Surrogate-model predictions

With estimated r2SCAN+rVV10, we obtain for PrMg(100)/tetragonal YSi₂(101) a work of separation of 2.5 J/m². With estimated r2SCAN+rVV10, we obtain for Ta₂Ni(101)/ScSi(001) a work of separation of 3.6 J/m². Calculations on Zr₃Si(110)/Co₂MnSi(110) with estimated r2SCAN+rVV10 yield a work of separation of 3.8 J/m². Calculations on P-3m1 La2O3(01-11) on Fm-3m CeO2(111) with estimated r2SCAN+rVV10 yield a work of separation of 1.4 J/m².